Ta₂Pd₃Se₈ in Pbam, #55, substitutional nickel on the tantalum site by ML-r2SCAN with HSE06 band edges (remark: further charges may be stable) → (+/0) charge transition level above the VBM 0.42 eV
BaAl₂O(BO₃)₂ in R32, #155, substitutional nitrogen on the oxygen site by ML-HSE06 (remark: further charges may be stable) → (+/0) charge transition level above the VBM 0.88 eV